## F2 P2 Sr1 Zn3 (Cm)
ML-r²SCAN results
ionic dielectric constant: 8.5

## BaDy2SnO5 (P4/mbm)
ML-r²SCAN results
ionic dielectric constant: 23.1

## As1 Ba2 Cr1 O6 (P2_1/c)
ML-r2SCAN+U and HSE06 results
ionic dielectric constant: 17.1

## Rb2ZnI4 (Pnma)
ML-r2SCAN and r2SCAN+rVV10 results
ionic dielectric constant: 3.39